Estimates, from a fitted model

Columns: ML-estimated bulk modulus [gigapascals]; ML-estimated highest zone-centre phonon frequency [cm⁻¹]; ML-estimated Debye temperature [kelvin]
RbSrFe4Co4 is 69 310 260
KNaMgC2O6 is 57 1400 476
Fe3P0.69S0.31 (#82) is 160 460 383
Cr4TeN3 is 160 620 460
Si3SnTe4 is 30 360 194
RhSnFe is 140 220 269
B2As is 110 1100 604
Mn3Bi2Si3O12 (#230) is 100 990 429